Estimates for ideal, clean interfaces

crystal & method & remark & work of separation [J/m²] \\
\hline
film of orthorhombic In$_{4}$Se$_{3}$(010) on tetragonal MgGeAs$_{2}$(001) & ML-predicted r2SCAN+rVV10 & - & 0.57 \\
film of cubic YRh$_{2}$(100) on monoclinic TaSb$_{2}$(20-1) & ML-predicted r2SCAN+rVV10 & - & 2.49 \\
film of cubic Cu$_{3}$TaS$_{4}$(100) on orthorhombic SrCaSi(001) & ML-predicted r2SCAN+rVV10 & - & 1.5 \\
interface between Sr(111) and CaO(001) (rock salt type) & ML-predicted r2SCAN+rVV10 & this method failed a lab check: a work of adhesion's change between two substrates & 0.36 \\
film of orthorhombic V$_{3}$B$_{4}$(001) on orthorhombic Nb$_{2}$C(201) & ML-predicted r2SCAN+rVV10 & - & 5.68 \\
interface between Ni(001) and TiAl-terminated Ti$_{3}$AlN(001) (antiperovskite type) & ML-predicted r2SCAN+rVV10 & this method has passed no lab check, and failed one on pairs that react & 4.4 \\
film of cubic CoSi(100) on cubic LiGa(111) & ML-predicted r2SCAN+rVV10 & - & 1.73 \\
film of tetragonal Ba$_{3}$TiS$_{5}$(001) on monoclinic Ga$_{2}$O$_{3}$(100) & ML-predicted r2SCAN+rVV10 & - & 0.76 \\
film of trigonal SiTe$_{2}$(10-10) on orthorhombic Ni$_{2}$Si(001) & ML-predicted r2SCAN+rVV10 & - & 1.85 \\
Im-3m Mo(110) on F-43m GaP(111)A & ML-predicted r2SCAN+rVV10 & this method failed a lab check: work of separation & 2.7 \\
interface between Ru(0001) and Ta-terminated TaB$_{2}$(0001) (aluminium diboride type) & ML-predicted r2SCAN+rVV10 & this method has passed no lab check, and failed one on pairs that react & 6.06 \\
film of orthorhombic CaSO$_{4}$(100) on hexagonal CdBr$_{2}$(0001) [4H polytype] & ML-predicted r2SCAN+rVV10 & - & 0.18 \\